Approximate values from a learned model for possibly hypothetical materials:

formula  space group  method  ε_∞
Zr₂SrBaB₄O₁₂  Pc  ML-DFT-HSE06  3.08